Machine-learning estimates for real and hypothetical materials (not calculations)

- orthorhombic BaTiO3(010) on a MgF2(100) substrate: ML-r2SCAN+rVV10 with HSE06 band edges valence band lineup (BaTiO3 measured from MgF2) 3.26 eV